Estimates, from a fitted model

# ML-estimated polycrystalline shear modulus [gigapascals]
rhombohedral SnSi3S4 (No. 160) is 19.8
Ni4Sb8.9Sn3.1 is 40.1
Bi0.92Pb0.08 is 11.7
ScKP2S7 is 11.6
GeBMo is 149
Ba0.92Ni4Sb4.93Sn7.07 is 43.0
InP2 is 33.3
Hf0.25Zr0.75B2 is 237